Crystal; Symmetry; System; Theory; Remark; Transition level above valence band (0/-1) [eV]
C8H12O2S; #6; vacancy on the sulfur sublattice (V_S); ML-HSE06 hybrid DFT; further charges may be stable; 4.3
Cu2MgSiS4; Pmn21; Li on Mg's site; ML-HSE06 hybrid DFT; further charges may be stable; 0.1
ordered Ga0.25Al0.75P; #215; gallium-site magnesium (Mg_Ga); ML-r2SCAN with HSE06 band edges; further charges may be stable; 0.1
ordered In0.5Al0.5Sb; #160; antimony-site sulfur (S_Sb); ML-r2SCAN+rVV10 with HSE06 band edges; further charges may be stable; 0.9
Cd2Mn4Li4SiTe6; #13; vacancy on the lithium sublattice (V_Li); ML-r2SCAN+rVV10 with HSE06 band edges; further charges may be stable; 0.2
TiZrCa2Si2O10; #2; titanium-site aluminum (Al_Ti); ML-r2SCAN with HSE06 band edges; further charges may be stable; 1.5
palladium selenite; #12; oxygen-site carbon (C_O); ML-HSE06 hybrid DFT; further charges may be stable; 1.5
ordered Ga0.5Al0.5As; #115; gallium-site magnesium (Mg_Ga); ML-r2SCAN with HSE06 band edges; further charges may be stable; 0.0
VRb3O3S; #11; sulfur-site chlorine (Cl_S); ML-HSE06 hybrid DFT; further charges may be stable; 4.1
Si3P4; P-43m; O on P's site; ML-r2SCAN with HSE06 band edges; further charges may be stable; 0.9
beryllium chloride; #72; chlorine-site sulfur (S_Cl); ML-DD-RSH-CAM; further charges may be stable; 5.0
Ga2Al7Sc3N12; #166; vacancy on the gallium sublattice (V_Ga); ML-r2SCAN with HSE06 band edges; further charges may be stable; 0.9